amorphous (Ta2O5)0.536(Al2O3)0.282(SiO2)0.182 by ML-r2SCAN (remark: a learned potential made the glass) -> formation energy -2.97 eV/atom
amorphous (Al2O3)0.364(SiO2)0.45(Y2O3)0.186 by ML-r2SCAN (remark: a learned potential made the glass) -> formation energy -3.24 eV/atom
amorphous Ge27As10Sb10Te53 (at.%) by ML-r2SCAN+D3 (remark: a learned potential made the glass) -> formation energy 0.06 eV/atom
amorphous Si96La4 oxynitride with 15% N by ML-r2SCAN (remark: a learned potential made the glass) -> formation energy -2.60 eV/atom
amorphous As22Ga5Ge65Se8 by ML-r2SCAN+D3 (remark: a learned potential made the glass) -> formation energy -0.08 eV/atom
amorphous La46Si39Ta15 oxynitride with 24% N by ML-r2SCAN (remark: a learned potential made the glass) -> formation energy -2.84 eV/atom
amorphous Ge27Si11S62 by ML-r2SCAN+D3 (remark: a learned potential made the glass) -> formation energy -0.38 eV/atom
amorphous Ge24Si9S67 (at.%) by ML-r2SCAN+D3 (remark: a learned potential made the glass) -> formation energy -0.36 eV/atom
amorphous Sb24Te16S60 (at.%) by ML-r2SCAN+D3 (remark: a learned potential made the glass) -> formation energy -0.06 eV/atom
amorphous (Y2O3)0.308(SiO2)0.589(Al2O3)0.062(TiO2)0.041 by ML-r2SCAN (remark: a learned potential made the glass) -> formation energy -3.36 eV/atom
amorphous Si50Ta30Ti20 oxynitride with 23% N by ML-r2SCAN (remark: a learned potential made the glass) -> formation energy -2.45 eV/atom
amorphous Si54Ta23Sr23 oxynitride with 40% N by ML-r2SCAN (remark: a learned potential made the glass) -> formation energy -2.23 eV/atom
amorphous Si55Y45 oxynitride with 37% N by ML-r2SCAN (remark: a learned potential made the glass) -> formation energy -2.59 eV/atom
amorphous Si19Te81 (at.%) by ML-r2SCAN+D3 (remark: a learned potential made the glass) -> formation energy 0.06 eV/atom
amorphous (SiO2)0.743(Ta2O5)0.143(SrO)0.114 by ML-r2SCAN (remark: a learned potential made the glass) -> formation energy -2.98 eV/atom
amorphous Ga5Sb12Te75Se8 (at.%) by ML-r2SCAN+D3 (remark: a learned potential made the glass) -> formation energy 0.01 eV/atom
amorphous Tm39Si30Ta22Ti9 oxide by ML-r2SCAN (remark: a learned potential made the glass) -> formation energy -3.13 eV/atom
amorphous Si11As31Te35Se23 (at.%) by ML-r2SCAN+D3 (remark: a learned potential made the glass) -> formation energy -0.01 eV/atom
amorphous Si4As9Se87 (at.%) by ML-r2SCAN+D3 (remark: a learned potential made the glass) -> formation energy 0.01 eV/atom
amorphous (SiO2)0.75(MgO)0.25 by ML-r2SCAN (remark: a learned potential made the glass) -> formation energy -2.91 eV/atom
amorphous Ga38Ge6Si17Se39 (at.%) by ML-r2SCAN+D3 (remark: a learned potential made the glass) -> formation energy -0.38 eV/atom
amorphous Ge12Si9Te60Se19 (at.%) by ML-r2SCAN+D3 (remark: a learned potential made the glass) -> formation energy -0.02 eV/atom
amorphous Ge35As16Te49 (at.%) by ML-r2SCAN+D3 (remark: a learned potential made the glass) -> formation energy 0.08 eV/atom
amorphous (SiO2)0.741(Al2O3)0.176(TiO2)0.082 by ML-r2SCAN (remark: a learned potential made the glass) -> formation energy -2.97 eV/atom